These calculated values have been blurred a little, so none is exact.

System: S migration by the interstitial mechanism in Al2O3 (C2/m, θ-phase, charge 0); functional: approximate r²SCAN; upper bound for the barrier height of long-range 3-D migration: 3.27 eV.
Density functional theory with approximate r²SCAN puts the upper bound for the barrier height of long-range 3-D migration for interstitial Ni (Ni_i) diffusion in yttrium(III) fluoride (YF3) (Pnma, orthorhombic, q = +2, unpaired electrons: 2) at about 2.45 eV.
[approximate HSE] The metastable (+/0) charge transition level below the CBM for a complex of a P substitutional on N and a Mg substitutional on Ga in gallium mononitride (GaN) (remark: Mg_Ga–P_N can rearrange into a lower defect) is 3.0 eV.
The entry for a bilayer with ZrSeS on top of MoS2 (remark: this method failed a lab check: barrier for holes) records the approximate r2SCAN+rVV10 with HSE06 band edges valence band lineup (MoS2 measured from ZrSeS) as about 0.38 eV.
Question: For the InxAl1−xAs (x = 0.875)/InxGa1−xAs (x = 0.5625) heterojunction on InAs0.4375P0.5625(110), what is the conduction band lineup (In0.5625Ga0.4375As measured from In0.875Al0.125As) in approximate HSE06+SOC? Answer: -0.34 eV.
The approximate r²SCAN value of the highest solute-jump saddle-point energy E_sp for diffusion of Cu-site In via Cu vacancies in copper (Cu) is about 0.16 eV.
Approximate r²SCAN | Bi replacing Ge or Si at the interface between Si0.75Ge0.25 and the Si(001) substrate (1.69×10¹⁴ cm⁻²) (remark: the alloy is an ordered stand-in) | energy change on moving the impurity from the main interface site to the Si site in the bulk of Si0.75Ge0.25 | about -0.01 eV
For diffusion of Ru-site Cu via Ru vacancies in elemental ruthenium (Ru), we find the approximate r²SCAN migration barrier in all three dimensions to be 1.70 eV.
Here the dopant energy in bulk In0.5Al0.5P relative to bulk In0.5Ga0.5P for the In0.5Al0.5P/In0.5Ga0.5P(001) heterojunction with an interfacial S_P defect (1.55×10¹⁴ cm⁻²) is given by approximate r²SCAN as 0.00 eV.
With the approximate r²SCAN functional, the free energy change per solute atom on segregation from the bulk to grain boundaries for oxygen in hexagonal close-packed cobalt at 450 K works out to -0.33 eV.
The approximate r2SCAN+rVV10 with HSE06 band edges valence band lineup (Ge2As2Te5 measured from HfO2) for P-3m1 Ge2As2Te5(0001) on Pca21 HfO2(100) is 3.8 eV.
Estimated pair binding energy (> 0 is attractive) for neutral pair from neutral constituents for a complex of a Zr substitutional on Al and a Be substitutional on Al in aluminium nitride (AlN) (approximate HSE): 4.1 eV.
